Machine-learning estimates, not calculations

quartz-type GeO2, Ti on Ge's site next to a vacancy of Ge by ML-HSE06 => neutral binding energy 1.07 eV